ML estimates for materials that may not exist (not first-principles results):

- triclinic C31H41FFeAs5O (No. 1): ML-r2SCAN+rVV10 shifted to the HSE06 gap predicted onset above band gap 0.527 eV